Learned estimates of DFT results (not simulated directly)

[ML-DFT-HSE06] SiAs (C2/m), C on As's site (remark: further charges may be stable): (0/-) defect level above the top of the valence band = 0.32 eV
[ML-DFT-HSE06] B (Cmce, #64), Sb substitutional (SbB) (remark: further charges may be stable): (0/-) defect level above the top of the valence band = 1.87 eV
[ML-r2SCAN+rVV10 with HSE06 band edges] HgCd2Te2Se (Cmc21), C on Te's site (remark: further charges may be stable): (0/-) defect level above the top of the valence band = 0.41 eV
[ML-DD-RSH-CAM] In3AlAs4 (I-42m), As vacancy (remark: further charges may be stable): (0/-) defect level above the top of the valence band = 1.03 eV
[ML-r2SCAN+rVV10 with HSE06 band edges] Bi2Se3 (R-3m, #166), vanadium atom occupying a Bi lattice site (remark: further charges may be stable): (0/-) defect level above the top of the valence band = 0.60 eV
[ML-DFT-HSE06] CdAg2GeSe4 (I-42m, #121), N atom occupying a Se lattice site (NSe) (remark: further charges may be stable): (0/-) defect level above the top of the valence band = 0.27 eV
[ML-r2SCAN with HSE06 band edges] AlRbO2 (Pna21, #33), O self-interstitial (O(i)) (remark: further charges may be stable): (0/-) defect level above the top of the valence band = 2.97 eV
[ML-DFT-HSE06] MgP2 (P43212, #96), missing Mg atom (VMg) (remark: further charges may be stable): (0/-) defect level above the top of the valence band = 0.80 eV
[ML-r2SCAN+rVV10 with HSE06 band edges] chalcopyrite CdSiSb2, Li atom occupying a Cd lattice site (LiCd) (remark: further charges may be stable): (0/-) defect level above the top of the valence band = 0.01 eV
[ML-DFT-HSE06] Bi2Te3 (R-3m), Sb on Te's site (remark: further charges may be stable): (0/-) defect level above the top of the valence band = 0.00 eV
[ML-DFT-HSE06] ZnSiAsP (Cc, #9), Sn atom occupying an As lattice site (SnAs) (remark: further charges may be stable): (0/-) defect level above the top of the valence band = 0.75 eV
[ML-DFT-HSE06] Al4C2SeS (I-4, #82), Ti atom occupying an Al lattice site (TiAl) (remark: further charges may be stable): (0/-) defect level above the top of the valence band = 2.61 eV